Estimates, from a fitted model

For each compound: ML-estimated band-gap energy [eV]; ML-estimated bulk modulus [GPa]; ML-estimated highest phonon frequency ω_max [cm⁻¹]; ML-estimated Debye temperature θ_D [K]
AgCeBaS₃ is 2.1 51 277 241
Ag₁.₉₂Zn₀.₉₈Ge₀.₁₇₆₄Sn₀.₀₀₃₆Si₀.₈₅Se₄ is 2.2 54 428 206
Ga₀.₆In₀.₄Se is 1.4 32 294 194
Na₂Hg₃Sn₂Te₈ is 0.9 21 207 120
Zn₀.₉₄Cu₀.₀₆Cr₂O₄ is 2.8 200 682 563
Be6P7 is 1.4 100 637 712
TiS0.6O1.4 is 1.5 130 660 517
Bi₂GaBrO₄ is 2.5 74 609 278
Ni₂As₂C₆O₉ is 3.4 18 1808 253
Ni₃Nb₂O₈ is 2.7 170 829 504
BaKSbTe₄ is 1.0 16 201 128
Ga₁.₆₅Cu₀.₁Se₂.₉ is 1.9 40 281 232
RhGdZnS3 [Cmcm] is 1.7 74 354 283
HgRbAsSe₃ is 1.8 19 278 134
TiSe₃ is 0.53 45 347 233
RbCa(BS2)3 is 3.3 20 979 238
K₀.₃Cs₀.₇NiCl₃ is 3.4 21 335 187
H₇N₂ClO₁.₉₇S₀.₀₃ is 5.9 18 3304 321
Cu₀.₂Ca₀.₈BiSO is 1.2 60 544 230
In₀.₀₃TePb₀.₉₇ is 0.34 40 35.2 167
Sn0.9In0.1O2 is 3.9 200 786 520
Sm₁.₉₆Nd₀.₀₄SO₂ is 4.3 120 447 379
InO6SbCa2 is 4.0 160 731 508
PClO is 4.9 10 997 197